{"compound": "SrMgCo3Rh3N", "space_group": "Fm-3m", "system": "(111) surface", "method": "ML-DFT (PBEsol)", "workfunction [eV]": 3.36}
{"compound": "Ag3AlO3", "space_group": "R-3c, No. 167", "method": "ML-DD-r2SCANH with spin-orbit coupling", "predicted band gap [eV]": 2.00}
{"compound": "Zr12Si3GeN4", "space_group": "Pmm2", "system": "(001) surface", "method": "ML-DFT (r2SCAN)", "specific surface energy [J/m^2]": 1.94}
{"compound": "crystalline V3HfN4/HfSiO4", "method": "ML-DFT (r2SCAN)", "remark": "a learned potential made the glass; this method failed a lab check", "effective metal work function [eV]": 4.03}